Crystal, Space group, System, Theory, Remark, Result
monolayer GaSe on Fe(110), -, -, ML-r²SCAN+rVV10, -, ideal work of separation (unrelaxed) 1.1 J/m²
Cs2BaBr4, I4/mmm, -, ML-r²SCAN+rVV10, -, effective mass of a hole (m*_h) 3.1 m0
Sb2O3(100) surface, Pnma, -, ML-r²SCAN+rVV10, -, VBM depth below vacuum 5.6 eV
RbEuP2W6, P-1, -, ML-hybrid DFT (HSE06), -, estimated band gap 0.0 eV
"lanthanum aluminate–silver antimonate heterointerface, pseudomorphic on PrScO3(001)", -, -, an ML model of a dielectric-dependent hybrid+SOC, this method failed a lab check, conduction band lineup (AgSbO3 measured from LaAlO3) -3.5 eV
NaSi3SbTe5, C2/c, -, ML-r²SCAN+rVV10, -, effective mass of a hole (m*_h) 0.8 m0
CaCuC, P-6m2, -, ML-DFT (r2SCAN), -, bulk modulus B 81 GPa
K3Na3Pa2Sn4O12, P31, Cl on O's site, "an ML model of the study of a defect (r²SCAN, against HSE06's band edges, with one trapped carrier's self-interaction removed)", further charges may be stable, "defect formation energy for a midgap Fermi level, minimized over the allowed atomic chemical potentials 1.4 eV"
AlHf4N3, P6_3/mmc, "Al and Hf on each other's sites, charge: 0", ML-DFT (r2SCAN), -, defect formation energy E_form of a closely spaced antisite pair 3.0 eV
AgCuCdSiSe4, P-1, -, ML-GW (G₀W₀@r²SCAN), -, estimated band gap 1.2 eV
HgInPSe, R3m, "Se migration by the interstitial mechanism, path: the easiest", ML-r²SCAN+rVV10 on a learned potential's paths, -, migration energy 0.5 eV
arsenic(0001) contact to monolayer palladium disulfide, -, -, ML-r²SCAN+rVV10 with HSE06 band edges, this method failed a lab check, Φ_Bn 0.5 eV
"LaAl0.25Lu0.75O3–LaAl0.5Sc0.5O3 heterointerface, pseudomorphic on PbSnO3(001)", -, -, an ML model of a dielectric-dependent hybrid+SOC, this method failed a lab check, valence band lineup (LaAl0.25Lu0.75O3 measured from LaAl0.5Sc0.5O3) 0.4 eV
Sr3(BS3)P, P321, -, ML-DFT (r2SCAN), -, "Tr(κ_L)/3 of the isotopically pure material at 300 K (BTE, r2SCAN functional) 1.7 W/(m K)"
Y3Ta9V3Ga6C8, Amm2, -, ML-DFT (r2SCAN), -, ω_p 2.4 eV
"aluminum antimonide–In0.5625Al0.4375As heterointerface, pseudomorphic on Al0.8125Ga0.1875Sb(001)", -, -, ML-HSE06+SOC, this method failed a lab check, valence band lineup (AlSb measured from In0.5625Al0.4375As) 0.2 eV